At the ML-PBEsol + SOC level, B2CrNb2 [P4/mbm] shows a ρ(300 K) of 29.6 μΩ-cm.
According to ML-PBEsol, CdZnHf4N3 [P3m1] has a ρ(300 K) of 37.8 μΩ-cm.
According to ML-r2SCAN, B2Hf4N3 [P-3m1] has a ρ(300 K) of 23.5 μΩ-cm.
According to ML-r2SCAN, Y6Ho3Sb4As2Au9 [Fmmm] has a ρ(300 K) of 62 μΩ-cm.
At the ML-r2SCAN level, CoHf6P2 [P-62m] shows a ρ(300 K) of 55 μΩ-cm.
At the ML-r2SCAN level, Dy3P2S [Immm] shows a ρ(300 K) of 15.0 μΩ-cm.
At the ML-r2SCAN level, BiSc2Te [Fmm2] shows a ρ(300 K) of 38.6 μΩ-cm.
According to ML-r2SCAN, Ga12La3Sb8Sc2 [P4/mmm] has a ρ(300 K) of 51 μΩ-cm.
At the ML-r2SCAN level, Fe2La [Fd-3m] shows a ρ(300 K) of 62 μΩ-cm.
At the ML-r2SCAN level, TiTc2B4 [Immm] shows a ρ(300 K) of 20.5 μΩ-cm.
At the ML-PBEsol + SOC level, BCo2Ir2P3 [Fm-3m] shows a ρ(300 K) of 45.3 μΩ-cm.
At the ML-PBEsol level, BRhRu [Fmmm] shows a ρ(300 K) of 26.8 μΩ-cm.
According to ML-r2SCAN, BCNiZr [P4/nmm] has a ρ(300 K) of 23.6 μΩ-cm.
According to ML-r2SCAN, Sn2SbAs [R3m] has a ρ(300 K) of 19.6 μΩ-cm.
According to ML-PBEsol, AlCoCrGe2Sn [Amm2] has a ρ(300 K) of 79 μΩ-cm.
At the ML-r2SCAN level, B4Co5Sr2 [Fmmm] shows a ρ(300 K) of 39.3 μΩ-cm.